ML-r²SCAN gives the Ta-Ga compound Ta3Ga (No. 223) a formation energy of -0.10 eV per atom.